Estimates, from a fitted model

Property summary for Ba2TlBr5: ML-estimated bulk modulus, 18.6 gigapascals.